Machine-learning estimates, not calculations

baddeleyite-type HfO2, Lu_Hf substitutional defect directly beside I on the O sublattice; ML-estimated HSE06; binding energy (attraction positive) for I_O(-1) + Lu_Hf(-1) → I_O–Lu_Hf(-2): 0.3 eV